monolayer WSSe (S side down) on In(101) by ML-r2SCAN+rVV10 with HSE06 band edges (remark: this method failed a lab check) -> electron barrier 0.2 eV
ordered AgIn₀.₅Al₀.₅O₂ (space group No. 164), Ni substituting for Ag by ML-DD-RSH-CAM (remark: further charges may be stable) -> transition level above valence band (+1/0) 2.1 eV
ML h-BN/TaC(100) by ML-r2SCAN+rVV10 -> unrelaxed work of separation 0.4 J/m²
Cu₂HgGeSeS₃ (space group No. 8), neutral vacancy on the Cu sublattice, Cu-rich by ML-r²SCAN -> formation energy 0.4 eV
Pb(001) on a scheelite-type SrMoO₄(001) substrate by ML-r2SCAN+rVV10 with HSE06 band edges -> electron barrier 0.9 eV
β-Al₁.₅In₀.₂₅Ga₀.₂₅O₃/β-AlₓIn₁₋ₓGaO₃ (x = 0.5) interface grown on β-Al₁.₂₅In₀.₅Ga₀.₂₅O₃(2̄01) by an ML model of a dielectric-dependent hybrid+SOC (remark: this method failed a lab check) -> electron barrier from the first layer into the second -0.8 eV
Cr₅As₂P₃Se₅N₁₅ (space group No. 74) by ML-r2SCAN+rVV10 -> hole mass 2.3 m_e
TaBeB (space group No. 194) by ML-PBEsol -> phonon-limited resistivity at 300 K 9 μΩ cm
MoGeO5 (space group P4/n), (101) surface by ML-r²SCAN -> surface energy 0.5 J/m2
PbSnO₃/KTaO₃ interface grown on Ba₀.₅Sr₀.₅TiO₃(001) by an ML model of a dielectric-dependent hybrid+SOC (remark: this method failed a lab check) -> electron barrier from the first layer into the second 0.0 eV
F-43m InAs(110) on I41/a SrMoO4(001) by ML-r2SCAN+rVV10 (remark: this method failed a lab check) -> work of separation 0.4 J/m²
InAl2TiO6 (space group P1), (010) surface by ML-r²SCAN -> adsorption energy of CO by r2SCAN -0.8 eV
ZnGa2GeN4 (space group Pmc21) by ML-r²SCAN -> hole mass 1.2 m_e
ErNiBC (space group P4/nmm), (001) surface by an ML model of the study of adsorption in HSE06+D4 (starting from r2SCAN's structures) -> adsorption energy of S by HSE06+D4 -2.0 eV
Na₂YP₂S₈ (space group No. 11) by ML-r²SCAN -> hole mass 4 m_e
AgCuW2O8 (space group P2/c), neutral Ag vacancy, Ag-rich by ML-r²SCAN -> formation energy 2.0 eV
Ta2BSb (space group P63/mmc), (0001) surface by ML-RPBE -> adsorption energy of OH by RPBE -1.6 eV
tau-boride Nb₂Ni₂₁B₆ by ML-r²SCAN -> phonon-limited resistivity at 300 K 32 μΩ cm
CdBeS₂ (space group No. 26) by ML-r²SCAN -> shear modulus 33 GPa
Sc₃In/N-terminated diamond(110) interface by ML-r²SCAN -> interface energy 3.2 J/m²
Sr₂BeHfS₅ (space group No. 49) by ML-r2SCAN+rVV10 -> shear modulus 33 GPa
Al₃Si₄Sb₃ (space group No. 44), at T = 300 K by ML-r²SCAN -> isotopically pure lattice thermal conductivity 28 W/(m K)
BaAg2In2 (space group Pnma) by ML-HSE06 -> estimated band gap 0.0 eV
VNi₃/InAlAs₂(110) interface by ML-r²SCAN -> interface energy 0.9 J/m²